At the ML-r²SCAN and r²SCAN+rVV10 level, Au₃GaP₆Te₁₈Y₂ in P-31c, trigonal shows a static εr of 17.3. At the ML-r2SCAN level, MgSb₁₂Zn₂ in P2₁/c, monoclinic shows a static εr of 22.0. According to ML-r²SCANh, Ba₆O₃₉Sc₂Ti₁₆ in C2/m, monoclinic has a static εr of 29.3. At the ML-r2SCAN level, Sr3InRhO6 in R-3c shows a static εr of 12.5. According to ML-r2SCAN, BaAc2Al2TiO9 in P63/mmc has a static εr of 35.6. According to ML-r²SCAN and HSE06, AgAs₂O₈Ra₂ in C2/m, monoclinic has a static εr of 7.9. According to ML-r²SCAN and HSE06, SrVBiO6 in P312 has a static εr of 21.4. According to ML-r²SCAN+U, with HSE06's ε∞, MgCdP2O7 in C2 has a static εr of 8.6. At the ML-r2SCAN level, Ba₂BiO₆Sc in C2/m, monoclinic shows a static εr of 25.8. According to ML-r2SCAN, NiAsPSe2 in P1 has a static εr of 14.8. According to ML-r²SCANh, CaSeSn₂Te₂ in I4/mmm, tetragonal has a static εr of 171. According to ML-r²SCAN+rVV10, with HSE06's ε∞, Mg₄MnS₅ in I-4, tetragonal has a static εr of 6.33. At the ML-r²SCAN and r²SCAN+rVV10 level, rubidium tetrachloropalladate (Rb₂PdCl₄) in P4/mmm, tetragonal shows a static εr of 4.37. At the ML-r2SCAN level, BiO₆VZn₂ in Pm, monoclinic shows a static εr of 13.8. At the ML-r²SCAN and HSE06 level, CuF₅Sb in P-1, triclinic shows a static εr of 10.4. According to ML-r²SCAN+U and HSE06, Ba2CaCuGa2F14 in C2/c has a static εr of 9.3. At the ML-r²SCAN and r²SCAN+rVV10 level, CdC₁₂N₆H₈Br₂ in P-1, triclinic shows a static εr of 4.68. At the ML-r2SCAN level, calcium cyanate (CaC₂O₂N₂) in R3c, rhombohedral shows a static εr of 10.2. At the ML-r2SCAN level, AgAlO₄Si in I-4, tetragonal shows a static εr of 5.97. At the ML-r²SCANh level, Sc2Ge2O7 in P43212 shows a static εr of 12.7. At the ML-r²SCAN+U and HSE06 level, Cs₄O₄Zn in P-1, triclinic shows a static εr of 10.4. At the ML-r²SCAN+U level, RaCaOsO6 in P312 shows a static εr of 15.9. According to ML-r2SCAN, PtTiO4 in Cmmm has a static εr of 37.6. At the ML-r²SCAN+rVV10 and PBEsol+U level, Mg2Ga4O2S5Cl2 in P-3m1 shows a static εr of 8.5. According to ML-r²SCAN+rVV10 and PBEsol+U, BaMn₂Se₃ in Pm, monoclinic has a static εr of 14.3. At the ML-r²SCAN and r²SCAN+rVV10 level, Al₆ClN₅O in Cc, monoclinic shows a static εr of 7.7. According to ML-r2SCAN, Ag₃BiO₃ in R-3c, rhombohedral has a static εr of 15.8. At the ML-r2SCAN level, BaH₄Mg in Cmc2₁, orthorhombic shows a static εr of 13.1. At the ML-r2SCAN level, O₁₂Ra₆SiSn₂ in I4/mmm, tetragonal shows a static εr of 19.4. At the ML-r²SCAN+D4 level, dithallium tritelluride (Tl₂Te₃) in C2/m, monoclinic shows a static εr of 54.5. According to ML-r²SCAN and r²SCAN+rVV10, CuInSiTe₄Zn in I-4, tetragonal has a static εr of 12.9. At the ML-HSEsol level, Be₅Na₂P₈Si₃ in Amm2, orthorhombic shows a static εr of 11.4.